Output of a DFT surrogate for real and hypothetical materials (not simulated directly)

When Fe2SiF6 in Fmmm is calculated with ML-r2SCAN+rVV10, the Debye temperature of the mean phonon frequency is 597 K.
We ran ML-r2SCAN on tetragonal sodium calcium bismuth hydride (Na2CaBiH) in P4/mmm and found that its hole density of states mass is 0.63 m_e.
We ran ML-r2SCAN on hexagonal intermetallic LaAgCo in P-6m2 and found that its hydrostatic bulk modulus is 64 GPa.
We ran ML-r2SCAN on monoclinic Sc4Ce8N2O7 in Pm and found that its highest plasma frequency is 2.02 eV.